# Approximate values from a learned model for materials that may not exist (not simulated directly)

At the ML-DFT-r2SCAN level, Mg2InSc3S8 (space group R-3m, no. 166) shows a C33 of 121 GPa.

At the ML-r2SCAN+rVV10 level, NaF(100) [Fm-3m]/BaTiO3(11-20) [R3m] shows an interfacial dipole energy of -1.17 eV.

According to ML-r2SCAN+U, Mn3O2F4 (space group Cmc2_1, no. 36) has a Poisson's ratio of 0.347.

According to ML-DFT-r2SCAN, VRu2Zn (space group Fm-3m, no. 225) has a spectral reflectance R(λ) at 550 nm of 65.1 %.